* InAlSnO4 (space group P4/nmm): ML-r2SCAN and r2SCAN+rVV10 εs 16.2
* K4Ni3O6 (space group P1): ML-r2SCAN+U electron effective mass 17.7 m_e
* Ca5Pd6SrO18 (space group C2/m): ML-r2SCAN+rVV10 ΔHf -1.73 eV atom⁻¹
* Ca2(CO3)Cl2 (space group Cm): ML-r²SCAN (remark: without LO-TO splitting) highest phonon wavenumber at q = 0 (without LO–TO splitting) 1676 cm⁻¹
* Ge7MgO16 (space group C2/m): ML-r2SCAN+U rigidity modulus 127 GPa
* monolayer MoTe2 on PtTe2: ML-r2SCAN+rVV10 with HSE06 band edges (remark: this method failed a lab check) n-type SBH 0.62 eV
* CaRu2B2 (space group Fddd): ML-r²SCAN rigidity modulus 56 GPa
* tetragonal YSi2(001)/rhombohedral CsICl2(11-20), lattice match 2: ML-r2SCAN+rVV10 with HSE06 band edges (remark: this method failed a lab check) n-type SBH 1.45 eV
* Li2Be2TeSe2 (space group R-3m): ML-r2SCANh estimated energy gap 3.06 eV
* CaZnSi2O6 (space group C2/c), Si vacancy defect (VSi), in the growth environment that most promotes this defect: ML-r2SCAN with HSE06 band edges (remark: further charges may be stable) defect formation energy E^f for a mid-gap Fermi level 3.57 eV
* K10Zn2Hg3Cl20 (space group P-1): ML-r2SCAN+U+rVV10 ΔHf -1.73 eV atom⁻¹
* β-Al0.25In0.25Ga1.5O3/β-Al0.75In0.5Ga0.75O3 (substrate: β-In0.25Ga1.75O3(001)): an ML model of a dielectric-dependent hybrid+SOC (remark: this method failed a lab check) CBM of the second layer relative to the first layer 0.09 eV